Surrogate-model predictions for materials that may not exist

ML-DFT (r2SCAN) run on Ca3Cd4Cu7As7 [Pbcn] finished: ρ(300 K) = 63 μΩ cm
ML-DFT (r2SCAN) run on Mg3SnP2Se2 [Pmc21] finished: ΔEf = -0.92 eV per atom
ML-r²SCAN+rVV10 run on BiTiN2 [P4/nmm] finished: ΔEf = -0.80 eV per atom
ML-DFT (r2SCAN) run on Rb2ScP2O6ClF2 [P-3m1] finished: ΔEf = -2.85 eV per atom
ML-DFT (r2SCAN) run on Sc16RhAl47 [I4/mmm] finished: Drude plasma energy ħΩ_p = 3.08 eV
ML-hybrid DFT (HSE06) run on CsNSe2O4F2 [P21/c], (001) surface, from the bulk band edges finished: IP = 8.29 eV
ML-DFT (r2SCAN) run on TiHgGeO5(0001) slab [P-6m2] finished: IP = 6.98 eV
ML-DFT (r2SCAN) run on K2Hf3Br4Cl8O [P1] (remark: without LO-TO splitting) finished: highest phonon wavenumber at q = 0 (without LO–TO splitting) = 661 cm^-1
ML-r²SCAN, quasi-harmonic to first order run on Co4O9 [I-43m] finished: average linear CTE at 300 K (r2SCAN) = 7.0 ppm/°C
ML-DFT (r2SCAN) run on SrTl3(111) slab [Pm-3m] finished: specific surface energy = 0.46 J m-2
ML-hybrid DFT (HSE06) run on SrMg2(AsO4)2 [P-1] finished: predicted bandgap energy = 5.61 eV
ML-hybrid DFT (HSE06) run on amorphous Si19Ge8Se73 (remark: a learned potential made the glass) finished: predicted energy gap excluding band tails = 2.61 eV
ML-hybrid DFT (HSE06) run on MgSi2Se5 [Cmcm], H_{i} defect (remark: further charges may be stable) finished: trap level Et − Ev (+1/0) = 1.23 eV
ML-r²SCAN+rVV10 run on C3H8Cl5N2LiO2Os(101) slab [P-1], from the bulk band edges finished: IP = 5.87 eV
ML-r²SCAN+rVV10 with HSE06 band edges run on R-3 CaMgC2O6(10-11) on P63/mmc WSe2(0001) finished: valence band lineup (CaMgC2O6 measured from WSe2) = -2.80 eV
ML-r²SCAN+rVV10 run on PbY2Te [R-3m] finished: B0 = 58 GPa
ML-hybrid DFT (HSE06) run on AgAsSO6(101) slab [Imma], from the bulk band edges finished: IP = 7.59 eV
ML-r²SCAN+rVV10 with HSE06 band edges run on tetragonal CuBSe2(101)/zircon-type CaCrO4(100) finished: valence band lineup (CuBSe2 measured from CaCrO4) = 2.97 eV
ML-r²SCAN+rVV10 run on NiS2 bilayer (remark: this method failed a lab check) finished: separation work = 0.448 J m-2
ML-r²SCAN+rVV10, from the Fermi surface run on Al3Se4 [Pm-3m] finished: average plasma frequency = 4.41 eV
ML-DFT (r2SCAN) run on Se-Ge-Ga glass (37 at.% Ge and 17 at.% Ga, balance Se) (remark: a learned potential made the glass) finished: εs = 18.7
ML-r²SCAN with HSE06 band edges run on Zr3Ga2 on c-BN(110) (remark: this method failed a lab check) finished: n-type SBH = 3.04 eV
ML-r²SCAN+rVV10 with HSE06 band edges run on orthorhombic Sr2Ge(100)/hexagonal CdS(11-20) finished: valence band lineup (Sr2Ge measured from CdS) = 1.86 eV
ML-DFT (r2SCAN) run on POF(2-1-13) slab [R-3] finished: specific surface energy = 0.03 J m-2